formula & symmetry & case & method & remark & result \\
\hline
Zr15V9O32 & C2/m & neutral oxygen vacancy (Vac_O), O-rich chemical potentials & ML-DFT (r2SCAN) & - & formation energy E_f 5.71 eV \\
Mn3Re9W8C20 & R3 & - & ML-DFT (r2SCAN) & - & plasma frequency ω_p 1.97 eV \\
RhRuF6 & P312 & - & ML-DFT (r2SCAN) & - & shear modulus 35.7 GPa \\
CaB9N(0001) slab & R-3m & from the bulk band edges & ML-hybrid DFT (HSE06) & - & valence band maximum below the vacuum level 4.92 eV \\
SrY2RhO6 & P21/c & - & ML-r²SCAN, quasi-harmonic to first order & - & r²SCAN orientation-averaged coefficient of linear thermal expansion at 300 K 8.4 ppm/°C \\
β-Al0.25In0.5Ga1.25O3/β-Al1.25In0.25Ga0.5O3, pseudomorphic on β-In0.25Ga1.75O3(−201) & - & - & an ML model of a dielectric-dependent hybrid with spin–orbit coupling & this method failed a lab check & CBO (β-Al1.25In0.25Ga0.5O3 − β-Al0.25In0.5Ga1.25O3) 0.69 eV \\
non-crystalline Bi0.64Nb0.21Ti0.12B0.03O1.77 & - & - & ML-DFT (r2SCAN) & a learned potential made the glass & static dielectric constant 28.9 \\
Al8SbP7 & F-43m & interstitial P & ML-r²SCAN with HSE06 band edges & further charges may be stable & acceptor ionization energy (0/−) 1.10 eV \\